Machine-learning estimates, not calculations

{"formula": "Fm-3m TiN(100) on Fm-3m GdSb(100)", "xc": "surrogate r2SCAN+rVV10", "work of separation [J/m²]": 1.61}
{"formula": "NbB(111)/CuBSe₂(110) junction", "xc": "surrogate r2SCAN+rVV10", "remark": "this method failed a lab check: work of separation", "work of separation [J/m²]": 2.06}
{"formula": "Cr₂AlC(0001)/NbIr₃(110) junction", "xc": "surrogate r2SCAN+rVV10", "work of separation [J/m²]": 5.58}
{"formula": "CsPbCl₃(110)/ZnAl₂O₄(110) junction", "xc": "surrogate r2SCAN+rVV10", "work of separation [J/m²]": 0.75}
{"formula": "InGaO₃(101̄2)/Y₂GeO₅(101̄) junction", "xc": "surrogate r2SCAN+rVV10", "work of separation [J/m²]": 1.58}
{"formula": "Fm-3m ErSb(100) on Fm-3m TiC(100)", "xc": "surrogate r2SCAN+rVV10", "work of separation [J/m²]": 1.64}
{"formula": "W₂B(101)/YGa₂(0001) junction", "xc": "surrogate r2SCAN+rVV10", "work of separation [J/m²]": 3.41}
{"formula": "TaN(101̄0) (P6̄2m)/Pd₇Se₂(001) junction", "xc": "surrogate r2SCAN+rVV10", "work of separation [J/m²]": 3.56}